# Neural-network predictions for real and hypothetical materials

At the ML-r2SCAN+rVV10 level, NaSrYBr6 in #8 shows a CB1–CB2 separation of 0.04 eV.